B2Pd3Se6 (space group R-3m); ML-r2SCAN+rVV10; hole density of states mass 3.15 m_e
Pt5SbCo (space group P4/mmm); ML-r2SCAN; resistivity times mean free path along worst axis 21.6 ×10⁻¹⁶ Ω m²
Na2Cu(CO3)2 (space group Fdd2); ML-r2SCAN; hole mass (along c) 18.9 m_e
LaPtSn (space group F-43m), interstitial As; ML-r2SCAN+rVV10, against HSE06's band edges; defect's deepest level, from the nearer band edge 0.264 eV
La6OsBr10 (space group Aea2); ML-r2SCAN+rVV10 shifted to the HSE06 gap; efficiency of an ideal solar cell 0.5 μm thick by direct absorption 19.5 %
strontium orthoplumbate (space group Pbam); ML-r2SCAN; vibrational free energy (600 K) -94 meV/atom
Ba2Ti7O16 (space group R-3); ML-r2SCAN; r2SCAN gap without the coupling 2.94 eV
K2Po(OH)6 (space group R-3), at 300 K; ML-r2SCAN; median lifetime (heat carriers) 4.3 ps
C26H20N2O4Cr4 (space group P-1); ML-r2SCAN+rVV10 shifted to the HSE06 gap; birefringence at 589 nm 0.26
ZnBAlS3Se (space group P1); ML-r2SCAN+rVV10 and r2SCAN; electron polaron binding 33 meV
Na8Co3O8 (space group C2/m); ML-r2SCAN; cohesive energy 3.83 eV/atom
Co3Zn20B6 (space group Fm-3m); ML-r2SCAN; spin polarisation at Fermi level -5 %
RbNaCeF6 (space group P312); ML-r2SCAN shifted to the HSE06 gap; refractive index at 589 nm (across c) 1.44
NaAc2USe6 (space group R3); ML-r2SCAN+rVV10 shifted to the HSE06 gap; refractive index at 589 nm (across c) 2.80
TiAl(101) on SiO2(101) (α-cristobalite structure); ML-r2SCAN+rVV10 (remark: this method failed a lab check); work of adhesion (at most twice the metal's surface energy) 0.366 J/m²
AlCr2Te4 (space group Fd-3m); ML-r2SCAN; mean interband ε2 from 800 to 2500 nm 6.7